Rough figures, taken from calculations and perturbed at random

[approximate HSE06] HfO2 (space group Pca21), C on O's site next to Mg on Hf's site: pair binding energy (C_O⁺ + Mg_Hf²⁻ ⇌ (C_O–Mg_Hf)⁻, > 0 is attractive) = 1.47 eV
[approximate HSE06] HfSiO4 (space group I4_1/amd), nearest-neighbor Ti_Hf–B_Si pair (remark: the host may rearrange around B_Si–Ti_Hf(+1)): pair binding energy (B_Si⁺ + Ti_Hf⁰ ⇌ (B_Si–Ti_Hf)⁺, > 0 is attractive) = 0.53 eV
[approximate HSE06] 4H-SiC, nearest-neighbor Si_C–Ga_Si pair (remark: Ga_Si–Si_C can rearrange into a lower defect): pair binding energy (Ga_Si⁻ + Si_C⁺ ⇌ (Ga_Si–Si_C)⁰, > 0 is attractive) = 1.14 eV